Y-Ga-Ni-Ir compound Y$_4$Ga$_{12}$Ni$_3$Ir$_4$ (P4/mmm)
functional: ML-DFT (r2SCAN)
intraband plasma frequency: 3.3 eV

Mg-Pd-Au compound MgPd$_4$Au$_2$ (R3)
functional: ML-DFT (r2SCAN)
intraband plasma frequency: 3.9 eV